compound; space group; system; functional; remark; result
ZrTe(10-10)/Lu2Si2O7(110) junction; -; -; ML-r2SCAN+rVV10; this method failed a lab check; work of separation 0.40 J/m²
BaZnAm2O5; I4/mcm; -; ML-r2SCAN meta-GGA; -; formation energy -2.81 eV per atom
Ag3InS4; Pmn2_1; -; ML-r2SCAN meta-GGA; without LO-TO splitting; highest zone-center phonon frequency 329 cm⁻¹
GdO(OH); Cmc21; (010) surface; ML-r2SCAN+rVV10; -; ionization potential 5.11 eV
Sn2SiS6; Ibam; vacant silicon site (Va_Si); ML-r2SCAN with HSE06 band edges; further charges may be stable; transition level above valence band (0/-1) 1.96 eV
Lu5Bi2O10; Fmmm; -; ML-HSE06 hybrid DFT; -; predicted band gap 0.00 eV
InAs/Al0.75Ga0.25As on GaAs(110); -; -; ML-HSE06 + spin-orbit coupling; this method failed a lab check; hole barrier from the first layer into the second 0.83 eV
glassy Si0.59In0.41O1.795; -; -; ML-r2SCAN+rVV10; a learned potential made the glass; formation energy -2.48 eV/atom
Sr0.5Pb0.5Zr0.5Hf0.5O3/SrTiO3 on LaAl0.75Ga0.25O3(001); -; -; an ML model of a dielectric-dependent hybrid + spin-orbit coupling; this method failed a lab check; hole barrier from the first layer into the second 0.88 eV
RaGeSiO5; C2/c; (100) surface, from the bulk band edges; ML-r2SCAN meta-GGA; -; ionization potential 6.30 eV
Ga(010)/ML α-In2Se3 (tetrahedral In down) junction; -; -; ML-r2SCAN+rVV10 with HSE06 band edges; this method failed a lab check; electron barrier 0.32 eV
interface of AlP with Ge, coherently strained to (001)-oriented GaAs; -; -; ML-HSE06 + spin-orbit coupling; this method failed a lab check; hole barrier from the first layer into the second -1.53 eV
amorphous Si54Al21Mg17Sr8 oxynitride with 44% N; -; -; ML-r2SCAN+rVV10; a learned potential made the glass; Young's modulus 142 GPa
ZnAl2SnP4; I-4; -; ML-evGW0; -; predicted band gap 2.36 eV
strontium dialuminate; C2/c; nitrogen dopant on an oxygen site (N_O), at the chemical potential limit most favorable to the defect; ML-r2SCAN with HSE06 band edges; further charges may be stable; formation energy with Fermi level in mid gap 1.80 eV
Al(111) contact on InGaN2(010) [wurtzite (10-10)]; -; -; ML-r2SCAN+rVV10 with HSE06 band edges; this method failed a lab check; electron barrier -0.11 eV
amorphous Zn0.9Ta0.1O1.15 on GaN; -; -; ML-r2SCAN with hybrid band edges; "a learned potential made the glass; this method failed a lab check"; electron barrier -0.27 eV
ZnSe(110) with a TaPd3 overlayer; -; -; ML-r2SCAN meta-GGA; -; interface energy 1.03 J/m²
Al5Ga3Ag2Se13; P6_3/m; -; ML-r2SCAN+rVV10; -; predicted band gap 1.64 eV
glassy hafnium calcium phosphorus oxynitride (Ca/(Hf+Ca+P) = 0.34, P/(Hf+Ca+P) = 0.08, N/(N+O) = 0.32); -; -; ML-r2SCAN meta-GGA; a learned potential made the glass; static dielectric constant 17.3
Sm3Si2O6Cl5; C2/m; -; ML-r2SCAN meta-GGA; -; electronic permittivity 3.10
Na12Np3BS15O; R-3m; hydrogen interstitial (H_i); an ML model of the study of a defect (r2SCAN+rVV10, against HSE06's band edges); further charges may be stable; defect's formation energy in mid-gap, under the growth that favours it 0.60 eV
ordered Ba1.5Sr0.5GeO3; P-3m1; -; ML-r2SCAN meta-GGA; -; bulk modulus 69 GPa
KVWO6; Cc; -; ML-HSE06 hybrid DFT; -; electronic permittivity 4.24